Machine-learning estimates, not calculations

Q: What does ML-predicted r2SCAN+rVV10 give for the pyrite-type PdAs2(110)/cubic Ni3Ge(110) interface?
A: The work of separation is 3.33 J/m².

Q: What does ML-predicted r2SCAN+rVV10 give for the cubic ScPd3(100)/chalcopyrite AgAlTe2(103) interface (remark: this method failed a lab check: work of separation)?
A: The work of separation is 2.1 J/m².

Q: What does ML-predicted r2SCAN+rVV10 give for the fcc Cu(111)/cubic FeSi(110) interface (remark: this method failed a lab check: work of separation)?
A: The work of separation is 3.26 J/m².

Task: estimate the ML-predicted r2SCAN+rVV10 result for the cubic YB12(100)/cubic Sc4C3(100) interface (remark: this method failed a lab check: work of separation).
Answer: work of separation 3.6 J/m²

Task: estimate the ML-predicted r2SCAN+rVV10 result for the fcc Au(111)/orthorhombic FeAl6(001) interface.
Answer: work of separation 2.77 J/m²

Task: estimate the ML-predicted r2SCAN+rVV10 result for Cu(001) on a ZrSi(111) (FeB type) substrate (remark: this method has passed no lab check, and failed one on pairs that react).
Answer: work of separation 2.87 J/m²

Task: estimate the ML-predicted r2SCAN+rVV10 result for the Mn5Si3-type Y5Si3(0001)/bcc Ta(111) interface.
Answer: work of separation 3.89 J/m²

Task: estimate the ML-predicted r2SCAN+rVV10 result for the hexagonal WN(10-12)/orthorhombic K2PtS2(011) interface (remark: this method failed a lab check: work of separation).
Answer: work of separation 1.71 J/m²